Machine-learning estimates for known or invented materials.

[ML-r2SCAN with HSE06 band edges] Cu1 Mg1 P1 (Pnma), sulfur atom occupying a phosphorus lattice site (remark: further charges may be stable): transition level above valence band (+1/0) = 0.46 eV